Estimated by a model fitted to DFT

Calculations on B on C's site next to Cl on C's site in C (Fd-3m) with estimated HSE06 hybrid DFT yield a binding energy of the complex (> 0 is attractive) for (B_C-Cl_C) (q = -1) formed from B_C (q = -1) + Cl_C (q = 0) of 1.14 eV. With surrogate HSE06 hybrid DFT, we obtain for the Y_Zr-V_Zr associate in monoclinic ZrO₂ (No. 14) a binding energy of the complex (> 0 is attractive) for (Y_Zr-V_Zr) (q = -3) formed from Y_Zr (q = -1) + V_Zr (q = -2) of 0.07 eV.